Values estimated by a neural network for known or invented materials.

Ca8As5At (I-4) by ML-r²SCAN+rVV10 => predicted band gap including spin-orbit coupling 1.6 eV